Estimates, from a fitted model

Each compound, then its ML-estimated bulk modulus [gigapascals]
AlVCl4 | 15
PrPbO2Cl | 62
KTb2CeSe5 | 44
Pd0.99Sr0.01CoO2 | 230
intermetallic Lu0.98Zr0.02 | 48
rhodium dinitride | 310
Cr7N3 | 260
dialuminum monoxide (P6_222) | 120